This document contains no calculations or measurements, only machine-learned estimates of what each named method would give. Some random noise has been added.

ML-r2SCAN best-site segregation energy for a single O interstitial at the plane of contact between Hf3Ge2 and Si(001) (remark: an idealized interface): -1.5 eV.
Note on the Sn_Si substitutional defect at an interface site in the Gd3Si5/SiGe(001) stack (remark: an idealized interface): segregation energy per dopant atom with ML-r2SCAN is 0.08 eV.
The ML-r2SCAN interface segregation energy (lowest-energy interface site minus semiconductor bulk site) for a single N atom replacing Si at the Hf5Ge3 (Mn5Si3 type)/Si(111) interface (remark: an idealized interface) is -3.76 eV.
The segregation energy (minimum dopant energy over interface sites minus its energy within the semiconductor) for the vanadium interstitial at the interface that Si(110) forms with WGe2 (remark: an idealized interface), according to ML-r2SCAN, is -1.5 eV.
The ML-r2SCAN value of the dopant segregation energy (positive if the dopant prefers the semiconductor interior to every interface site) for Zn substituting for Si sitting between the Ru2Si film and the SiGe(001) surface (remark: an idealized interface) is -0.8 eV.
For Co at an interstitial site placed at the Hf5Ge3 (Mn5Si3 type)-on-Si(001) interface (remark: an idealized interface), the ML-r2SCAN dopant segregation energy is -2.4 eV.
ML-r2SCAN | interstitial C placed at the HfNi2Si2-on-Si(111) interface (remark: an idealized interface) | interface segregation energy (lowest-energy interface site minus semiconductor bulk site) | -2.0 eV
This section concerns the Cu_i defect at the Si(111) face beneath a layer of Cu (remark: an idealized interface), whose dopant segregation energy in ML-r2SCAN is -1.0 eV.
What does ML-r2SCAN give for the segregation energy (minimum dopant energy over interface sites minus its energy within the semiconductor) of an interstitial Li atom at the Si(110) face beneath a layer of Na (remark: an idealized interface)? -0.31 eV.
The ML-r2SCAN data give the segregation energy (minimum dopant energy over interface sites minus its energy within the semiconductor) for the Mn_i defect at an interface site in the WB/Si(110) stack (remark: an idealized interface) as -2.5 eV.
As for the Zn interstitial in the interfacial region of MoN (rock salt)/Si(110) (remark: an idealized interface), the minimum segregation energy (interface minus semiconductor interior, at the most favourable site) with ML-r2SCAN comes out at -0.9 eV.
Density functional theory with ML-r2SCAN puts the segregation energy (best interface site versus semiconductor bulk, negative values favour pile-up) for Na at an interstitial site at the boundary between Si(110) and a film of Cd (hcp) (remark: an idealized interface) at -1.8 eV.
ML-r2SCAN predicts the best-site segregation energy (interface minus semiconductor interior) for an interstitial Ag atom at the interface that Si(001) forms with YPb2 (remark: an idealized interface) to be -2.0 eV.
Estimated interfacial dopant segregation energy for Sb on a host lattice site where Mo3Si meets Si(111) (remark: an idealized interface) (ML-r2SCAN): -0.2 eV.
The ML-r2SCAN functional places the bulk-to-interface segregation energy for As on the Si sublattice at the buried interface of Ni2Ge-covered Si(110) (remark: an idealized interface) at -1.1 eV.
Property: segregation energy (dopant energy at the best interface site minus that inside the semiconductor); system: interstitial vanadium at the buried interface of Sb-covered Ge(110) (remark: an idealized interface); ML-r2SCAN value: -0.8 eV.
For the Au_i defect at the boundary between Si(001) and a film of La (remark: an idealized interface), the ML-r2SCAN interfacial dopant segregation energy is -3.15 eV.
